Surrogate-model predictions (not first-principles results).

When PdSn2 (Fm-3m, #225) is calculated with ML-r²SCAN, the mean linear thermal expansion at 300 K is 15.4 ppm/K. When a (1 1 2)-oriented nickel pyrophosphate surface (C2/m, #12) (from the bulk band edges) is calculated with ML-HSE, the ionization potential is 9.26 eV. When a tetragonal TiAl(101) contact to rhombohedral KPrS2(0001) is calculated with ML-r2SCAN+rVV10 with HSE06 band edges (remark: this method failed a lab check; 4f levels left out), the electron barrier is 2.77 eV. When hydrogen in an interstitial position (H_{i}) in alpha-dibismuth trimolybdenum dodecaoxide is calculated with an ML model of the study of a defect (r2SCAN, against HSE06's band edges) (remark: further charges may be stable), the defect's formation energy in mid-gap, under the growth that favours it is -0.13 eV. When Pd8Si2Zn (C2/m, #12) is calculated with ML-r²SCAN, the plasma frequency is 4.70 eV. We ran ML-r²SCAN on the Si(111)/RhPb interface, with segregated C and found that its interface energy is -0.21 J/m². When the (131) surface of Li2HfSe3 (C2/m) is calculated with ML-r2SCAN+rVV10, the surface energy is 0.54 J/m². We ran ML-r²SCAN on AlGa5Os2 (Cmm2, #35) and found that its mean electron mass is 0.95 electron masses. We ran ML-HSE on AtKO6Rh (P312, #149) and found that its estimated band gap is 1.44 eV. When Al and In on each other's sites in InAl4Sb5 (R3m) (charge: 0) is calculated with ML-r2SCAN+rVV10, the energy to exchange two nearby atoms is -0.16 eV. When NNaO2Ti2 (P-3m1, #164) is calculated with ML-r²SCAN, the estimated band gap is 0.00 eV. We ran ML-RPBE on a (0001)-oriented Ba3InLaP4 surface (R3m, #160) and found that its adsorption energy of CH3 by RPBE is 0.88 eV. When Cs3O4Sb (Pmmn, #59) is calculated with ML-r²SCAN, the mean linear thermal expansion at 300 K is 22.7 ppm/K. We ran ML-r²SCAN on a-SiO2/(Ga,Ce)O_x/a-HfO2 (interlayer with Ga:Ce = 50:50 and 10.9×10¹⁴ cations cm⁻²) (remark: a learned potential made the glass; this method failed a lab check; the HfO2 is largely crystalline) and found that its threshold shift is -0.281 V. When CaTaVO6 (C2/c) is calculated with ML-evGW0, the estimated band gap is 4.62 eV. We ran ML-r2SCAN+rVV10 on a (01-14)-oriented Mg2S3Sc surface (P-3m1, #164) and found that its work function is 2.63 eV.